Estimates from a network trained on simulations for known or invented materials (not simulated directly)

We ran ML-r2SCAN meta-GGA on rhombohedral Rh2Sm3 (0001) (space group R-3) and found that its vacuum work function is 2.8 eV.

When cubic PdSi2 (100) (space group Pa-3) is calculated with ML-r2SCAN meta-GGA, the vacuum work function is 4.7 eV.

When trigonal N7S3Ta2Tm9 (01-11) (space group P-3m1) is calculated with ML-r2SCAN meta-GGA, the vacuum work function is 2.7 eV.

When monoclinic PdRaSi (10-1) (space group P21/c) is calculated with ML-r2SCAN meta-GGA, the vacuum work function is 2.5 eV.